Machine-learning estimates, not calculations

Crystal & System & Method & Remark & Result \\
\hline
In0.5Ga0.5As, with In and Ga in alternate (001) planes (the real alloy is mostly random) & first-neighbour pair formed by the V_Ga defect and one Na atom in place of a host In atom & estimated HSE06 & shallow levels aren't counted & transition level below conduction band (-1/-2) 0.12 eV \\
Hf0.5Zr0.5O2 in hafnia's polar orthorhombic form, with Hf and Zr in alternate (001) planes & Ag at a Zr site paired with Ti replacing a Hf atom & ML-predicted HSE06 & shallow levels aren't counted & +1/0 ionization level above the VBM 0.6 eV \\